Task: estimate the ML-r2SCAN+D3 result for a-Ge$_{0.55}$Sb$_{0.18}$Te$_{0.14}$Se$_{0.13}$ (remark: a learned potential made the glass).
Answer: ΔE$_{f}$ 0.0 eV atom⁻¹

Q: What does ML-r2SCAN+D3 give for a-Ta$_{0.19}$Ge$_{0.28}$Se$_{0.12}$S$_{0.41}$ (remark: a learned potential made the glass)?
A: The ΔE$_{f}$ is -0.6 eV atom⁻¹.

Task: estimate the ML-r2SCAN+D3 result for amorphous As34Te45Se21 (remark: a learned potential made the glass).
Answer: ΔE$_{f}$ 0.1 eV atom⁻¹

Task: estimate the ML-r2SCAN+D3 result for a-Ge$_{0.29}$Si$_{0.21}$Te$_{0.5}$ (remark: a learned potential made the glass).
Answer: ΔE$_{f}$ 0.1 eV atom⁻¹

Task: estimate the ML-DFT (r2SCAN) result for a-Mg$_{0.59}$Sc$_{0.41}$O$_{1.205}$ (remark: a learned potential made the glass).
Answer: ΔE$_{f}$ -3.1 eV atom⁻¹

Q: What does ML-r2SCAN+D3 give for a-As$_{0.28}$Sb$_{0.06}$Se$_{0.66}$ (remark: a learned potential made the glass)?
A: The ΔE$_{f}$ is 0.0 eV atom⁻¹.

Task: estimate the ML-DFT (r2SCAN) result for amorphous silicon strontium oxynitride (Sr/(Si+Sr) = 0.46, N/(N+O) = 0.34) (remark: a learned potential made the glass).
Answer: ΔE$_{f}$ -2.5 eV atom⁻¹

Task: estimate the ML-DFT (r2SCAN) result for amorphous silicon lanthanum oxynitride (La/(Si+La) = 0.41, N/(N+O) = 0.28) (remark: a learned potential made the glass).
Answer: ΔE$_{f}$ -2.7 eV atom⁻¹

Task: estimate the ML-r2SCAN+D3 result for a-Ge$_{0.13}$Si$_{0.3}$S$_{0.57}$ (remark: a learned potential made the glass).
Answer: ΔE$_{f}$ -0.4 eV atom⁻¹

Task: estimate the ML-DFT (r2SCAN) result for amorphous Si63Ta21La16 oxide (remark: a learned potential made the glass).
Answer: ΔE$_{f}$ -3.0 eV atom⁻¹

Q: What does ML-DFT (r2SCAN) give for amorphous magnesium silicon oxynitride (Si/(Mg+Si) = 0.42, N/(N+O) = 0.39) (remark: a learned potential made the glass)?
A: The ΔE$_{f}$ is -2.2 eV atom⁻¹.

Q: What does ML-DFT (r2SCAN) give for a-La$_{0.49}$Si$_{0.32}$Ta$_{0.19}$O$_{1.85}$ (remark: a learned potential made the glass)?
A: The ΔE$_{f}$ is -3.4 eV atom⁻¹.

Q: What does ML-r2SCAN+D3 give for a-Ga$_{0.1}$Sb$_{0.5}$Se$_{0.06}$S$_{0.34}$ (remark: a learned potential made the glass)?
A: The ΔE$_{f}$ is -0.2 eV atom⁻¹.

Task: estimate the ML-DFT (r2SCAN) result for amorphous Y42Ta31As17La10 oxide (remark: a learned potential made the glass).
Answer: ΔE$_{f}$ -3.2 eV atom⁻¹

Q: What does ML-r2SCAN+D3 give for amorphous Ga24S76 (remark: a learned potential made the glass)?
A: The ΔE$_{f}$ is -0.3 eV atom⁻¹.

Task: estimate the ML-DFT (r2SCAN) result for amorphous Al96Sc4 oxynitride with 14% N (remark: a learned potential made the glass).
Answer: ΔE$_{f}$ -2.8 eV atom⁻¹

Task: estimate the ML-r2SCAN+D3 result for a-Si$_{0.13}$As$_{0.35}$Te$_{0.31}$I$_{0.21}$ (remark: a learned potential made the glass).
Answer: ΔE$_{f}$ 0.0 eV atom⁻¹

Q: What does ML-r2SCAN+D3 give for a-Ga$_{0.16}$Se$_{0.84}$ (remark: a learned potential made the glass)?
A: The ΔE$_{f}$ is -0.1 eV atom⁻¹.

Q: What does ML-DFT (r2SCAN) give for amorphous Si90Sc10 oxynitride with 8% N (remark: a learned potential made the glass)?
A: The ΔE$_{f}$ is -2.8 eV atom⁻¹.

Task: estimate the ML-r2SCAN+D3 result for a-Si$_{0.22}$Te$_{0.78}$ (remark: a learned potential made the glass).
Answer: ΔE$_{f}$ 0.1 eV atom⁻¹

Q: What does ML-r2SCAN+D3 give for a-Si$_{0.29}$Sb$_{0.07}$Te$_{0.64}$ (remark: a learned potential made the glass)?
A: The ΔE$_{f}$ is 0.0 eV atom⁻¹.

Q: What does ML-r2SCAN+D3 give for a-Ge$_{0.29}$Si$_{0.1}$Se$_{0.61}$ (remark: a learned potential made the glass)?
A: The ΔE$_{f}$ is -0.2 eV atom⁻¹.

Q: What does ML-DFT (r2SCAN) give for a-La$_{0.59}$Si$_{0.38}$Ti$_{0.03}$O$_{1.705}$ (remark: a learned potential made the glass)?
A: The ΔE$_{f}$ is -3.5 eV atom⁻¹.

Q: What does ML-DFT (r2SCAN) give for amorphous Se66Sc34 oxide (remark: a learned potential made the glass)?
A: The ΔE$_{f}$ is -2.1 eV atom⁻¹.